Estimates, from a fitted model

For each compound: ML-estimated formation enthalpy [eV/atom]; ML-estimated volume per atom [Å^3]
Ag2Si4S9 = -0.70 21.5
AgO2 = 0.08 12.13
KBiF4 = -2.63 16.07
KTlS (Pnma) = -0.82 30.6
Yb2Se4O11 = -1.81 15.16
Zn0.17Mn0.83Ga2Se4 = -0.79 24.7
AgRb2Se2 = -0.93 33.1
NaH2OF = -1.82 10.34
Gd2Ni2Al = -0.47 19.38
Cu1.07Fe1.64Co0.3O4 = -1.43 10.35
YN2 = -1.10 12.13
TeO (Pnnm) = -0.81 19.10
FeH2 = 0.00 6.18
GdGa3 = -0.58 19.51
Ca3Lu2I12 = -1.69 41.6
SrTlI3 = -1.41 41.3